Estimated by a model fitted to DFT

Compound, Functional, Remark, Interfacial work of separation [J/m^2]
Ti(0001) bonded to VSi2(11−21), surrogate r2SCAN+rVV10, "this method has passed no lab check, and failed one on pairs that react", 4.54
Al3Sc(111) bonded to ZnO(10−10), surrogate r2SCAN+rVV10, this method failed a lab check: a work of adhesion's change between two substrates, 1.97
In(101) bonded to N-terminated MoN(11−20), surrogate r2SCAN+rVV10, "this method has passed no lab check, and failed one on pairs that react", 0.9
cubic YB6(111) grown on spinel Mg2GeO4(111), surrogate r2SCAN+rVV10, this method failed a lab check: work of separation, 2.16
monoclinic Ag2ZnSiO4(010) grown on tetragonal PtS(101), surrogate r2SCAN+rVV10, -, 1.31
Hf(0001) bonded to ReB2(10−10), surrogate r2SCAN+rVV10, "this method has passed no lab check, and failed one on pairs that react", 5.47
hexagonal Be(10-10) grown on monoclinic PbTi3O7(100), surrogate r2SCAN+rVV10, this method failed a lab check: work of separation, 1.08
cubic Mo3Ge(111) grown on orthorhombic SrGa2Te4(010), surrogate r2SCAN+rVV10, this method failed a lab check: work of separation, 1.37